| Compound | Space group | Theory | ε_inf |
|---|---|---|---|
| Ca3Co3TaSi2O14 | No. 150 | ML-DFT-HSE06 | 3.7 |